Source of all values: a machine-learned model estimating the named method's output, not calculations or measurements. Some random noise has been added.

Property: binding energy of the complex for neutral defects (energy released on pairing); system: the complex formed by a La atom occupying a Si lattice site and a Na atom occupying a Si lattice site in zinc-blende SiGe (#216, ordered alloy); ML-predicted DFT-HSE06 value: about 1.93 eV.
We report the ML-predicted DFT-HSE06 binding energy for neutral defects (positive if bound) for the H-Sb pair (H_i–Sb_O) in wurtzite zinc oxide as about 1.6 eV.
With exchange and correlation described by ML-predicted DFT-HSE06, the binding energy of the complex for neutral defects (energy released on pairing) for W_{i}–Cd_{Ge} in zinc-blende SiGe (compositionally ordered alloy) is 1.6 eV.
The short answer is that the ML-predicted DFT-HSE06 binding energy (positive if they attract) (between neutral defects) for arsenic substituting for oxygen neighboring a nitrogen interstitial defect in o-HfO₂ (Pca2₁) is 2.9 eV.
Turning to a layer of In(101) on a substrate of TaN-terminated Ta$_2$N(11$\bar{2}$1) with Zr at a dose of 1.1e15 cm^-2 sandwiched between them (remark: not checked against measurements), the ML-predicted DFT-r2SCAN work of separation amounts to about 2.5 J m-2.
If you need the segregation energy (dopant energy at the best interface site minus that inside the semiconductor) for a single Al atom replacing Si where Cr meets Si(100) (remark: an idealized interface), ML-predicted DFT-r2SCAN gives about -1.40 eV.
If you need the relaxed work of adhesion for a layer of Na(110) on a substrate of rock salt-type TaN(001) with 1.7e14 atoms/cm² of Cl sandwiched between them (remark: not checked against measurements), ML-predicted DFT-r2SCAN gives 0.30 J m-2.
The interface segregation energy obtained with ML-predicted DFT-r2SCAN for the La$_3$Se$_4$ (relaxed from COD 1537932)/Ge(100) heterointerface hosting one Sb atom in place of a host Ge atom (remark: an idealized interface) is -1.3 eV.
When N on O's site next to Sb on Si's site in α-quartz SiO2 (P3221) is treated with ML-predicted DFT-HSE06, the binding energy Eb (neutral pair from neutral constituents, energy cost of separating the pair) is about 5.45 eV.
Question: For a film of Ga(010) on CaTiO$_3$(001) with Mn at 1.14 monolayer coverage at the interface (remark: not checked against measurements), what is the relaxed work of separation (cost per unit area of detaching the film, with the impurity on the more favourable face) in ML-predicted DFT-r2SCAN? Answer: about 0.6 J m-2.
Turning to the dopant-decorated vacancy Mg4V in diamond cubic Si (Fd-3m, No. 227) after capturing interstitial C, the ML-predicted DFT-HSE06 interstitial detachment energy (cost of moving the added interstitial far from the cluster, all species neutral) amounts to 1.9 eV.
Within ML-predicted r2SCAN+rVV10, the interfacial work of separation (both surfaces relaxed, impurity retained by the one that binds it more strongly) for Au(001) in contact with NaF(001) across an interface containing B impurities at 6.7e14 cm⁻² (remark: this method failed a lab check: a work of adhesion's change between two substrates) comes to 0.54 J m-2.
The ML-predicted DFT-r2SCAN functional places the segregation energy (dopant energy at the best interface site minus that inside the semiconductor) for a single Cl interstitial at the junction of LaRu$_2$ and Ge(100) (remark: an idealized interface) at about -4.97 eV.
Result for Be(0001) deposited over H impurities at 1.1e15 cm⁻² on Mo-terminated MoB$_2$(0001) (remark: this method has passed no lab check, and failed one on pairs that react), ML-predicted r2SCAN+rVV10 level, relaxed work of adhesion: 2.3 J m-2.
In this work, the work of adhesion (energy per area to part the interface into relaxed surfaces, leaving the impurity where the energy is lower) for the Ca(111)/N-terminated Ta$_2$N(11$\bar{2}$1) boundary decorated with 9.8e14 F atoms per square centimetre (remark: not checked against measurements) at the ML-predicted DFT-r2SCAN level is 1.5 J m-2.
Here the minimum segregation energy (interface minus semiconductor interior, at the most favourable site) for a single Ti interstitial sitting between the ZrOs film and the Si(100) surface (remark: an idealized interface) is given by ML-predicted DFT-r2SCAN as about -1.3 eV.
With exchange and correlation described by ML-predicted DFT-r2SCAN, the segregation energy (minimum dopant energy over interface sites minus its energy within the semiconductor) for the amorphous Ta$_{0.6}$Si$_{0.4}$O$_{2.3}$/Si(100) interface with an interstitial Mo atom (remark: an idealized interface; a learned potential made the glass) is about 0.4 eV.
Using ML-predicted DFT-HSE06, we find that the binding energy of the complex (positive if bound) for neutral defects for Re on Si's site next to interstitial vanadium in zinc-blende SiGe (F-43m, an ordered alloy) is 2.12 eV.
